Ga2SeCl | ML-estimated heat conductivity | 4.32 W/(m K)